LaY2Sc3P6 (R-3m)
functional: ML-r2SCAN
real part of the dielectric function at 633 nm: 8

BaScGeF (P-3)
functional: ML-r2SCAN+rVV10
real part of the dielectric function at 633 nm: 8

SrY4Zn5 (P4/mmm)
functional: ML-r2SCAN
real part of the dielectric function at 633 nm: 1

YRh3Si2 (P6/mmm)
functional: ML-r2SCAN
real part of the dielectric function at 633 nm: -5

SrLaGe4 (I-4m2)
functional: ML-r2SCAN
real part of the dielectric function at 633 nm: -1

ZnV2Se4 (Fd-3m)
functional: ML-r2SCAN
real part of the dielectric function at 633 nm: 9

AuSnLa2 (R-3m)
functional: ML-r2SCAN+rVV10
real part of the dielectric function at 633 nm: 1

CaZn7In7Co14Sn2 (Pmma)
functional: ML-r2SCAN
real part of the dielectric function at 633 nm: -1